# A fitted model's guesses (not calculations)

compound  space group  system  theory  remark  result
AgVPO6  Fddd, No. 70  -  ML-DFT-HSE06  -  estimated bandgap 1.51 eV
CaAlO(BO3)  Ccc2, No. 37  -  ML-DFT-HSE06  -  estimated bandgap 6.50 eV
amorphous Ta86Ti14 oxide  -  -  ML-r2SCAN+rVV10  a learned potential made the glass  formation energy relative to the pure elements -3.06 eV per atom
Ti3MoIr2  Cmmm, No. 65  -  ML-DFT-r2SCAN  -  formation energy -0.80 eV per atom
Sr7RaMnTi7O24  R3m, No. 160  -  ML-DFT-HSE06  -  estimated bandgap 3.25 eV
amorphous Ga94Ti6 oxynitride with 35% N  -  -  ML-DFT-HSE06  a learned potential made the glass  estimated gap with tail states 3.14 eV
Mg3In2Cl8  C2/m, No. 12  -  ML-r2SCAN+rVV10  -  formation energy -1.84 eV per atom
a-Ge0.9Al0.1O1.95/gallium nitride insulator-semiconductor interface  -  -  ML-r2SCAN with hybrid band edges  a learned potential made the glass; this method failed a lab check  CBO (insulator relative to the semiconductor) 1.10 eV
V6Cr5Ir  Immm  (011) surface  ML-RPBE  -  RPBE adsorption energy of N -2.01 eV
amorphous germanium-silicon-tellurium (18 at.% Ge, 11 at.% Si and 71 at.% Te)  -  -  ML-r2SCAN with HSE06's shift  a learned potential made the glass; this method failed a lab check  estimated Tauc bandgap Eg 0.68 eV
TiSnS2  P-3m1  -  ML-DFT-r2SCAN  -  estimated bandgap 0.00 eV
Tb3ScSiS7  P6_3, No. 173  at 300 K  ML-DFT-r2SCAN  -  monoisotopic lattice thermal conductivity 1.91 W m-1 K-1
Zn2TeO5  C2/c  -  ML-DFT-r2SCAN  -  direction-averaged phonon thermal conductivity of the isotopically pure crystal at 300 K from the Boltzmann transport equation with r2SCAN 3.15 W m-1 K-1
Pm-3m Pd3Sn (111) grown on C2/m magnesium metavanadate (001)  -  -  ML-r2SCAN+rVV10  this method failed a lab check  work of separation 0.79 J m⁻²
Sr5Cd3Fe2Sn10Se20  I-42d, No. 122  -  ML-r2SCAN+rVV10  -  average electron effective mass 2.57 m₀
FePt6  Cmcm, No. 63  Pt and Fe on each other's sites, charge: 0  ML-DFT-r2SCAN  -  antisite pair formation energy (nearby sites) 0.29 eV
CuNiGeS3  P212121  Ni on Ge's site  ML-DFT-HSE06  further charges may be stable  E(0/−) - E_VBM 0.47 eV
bilayer ThNCl  -  -  ML-r2SCAN+rVV10  this method failed a lab check  work of separation 0.422 J m⁻²
R-3m arsenic (0001) on R-3 CaPdF6 (01-12)  -  -  ML-r2SCAN+rVV10 with HSE06 band edges  this method failed a lab check  barrier height ΦBn 0.68 eV
CoRuN2  I-42d  -  ML-DFT-r2SCAN  -  formation energy 0.14 eV per atom
Ti5ScRh6  Immm, No. 71  -  ML-DFT-r2SCAN  -  bare plasma frequency ωpl 3.63 eV
RuAs4  P2_1/c, No. 14  -  ML-DFT-HSE06  -  estimated bandgap 0.79 eV
BaC2  I4/mcm, No. 140  -  ML-HSEsol  without LO-TO splitting  highest-frequency Γ mode without LO–TO splitting 1956 cm-1
a-SiO2 with a crystalline Hf3Rh overlayer  -  -  ML-DFT-r2SCAN  a learned potential made the glass  W_sep (unrelaxed) 3.23 J m⁻²